Estimates, from a fitted model

Each compound, then its ML-estimated volume per atom [Å³]
Cr4H3O9Sb is 9.6
LiZnP2HO7 is 10.6
B3Br2H4HgN is 15.4
Ba2FeMo0.9W0.1O6 is 13.2
Na2Te4MoO12 is 15.0
GeLi2O8W3 is 10.6
BaB2PbO6 is 13.4
Cu2P2Si is 15.5
ScNiO3 (scandium nickel oxide) is 9.8
RbYHgSe3 (rubidium yttrium mercury selenide) is 29
Ba4GeSb4 is 38
Cl5CoCs2H8O4 is 17.0
ordered K1.5Na0.5BeF4 is 14.0
FMg3N10Si3 is 11.7
TbCuGe (terbium copper germanide) is 19.1
CaCoTaO(PO4)2 is 12.2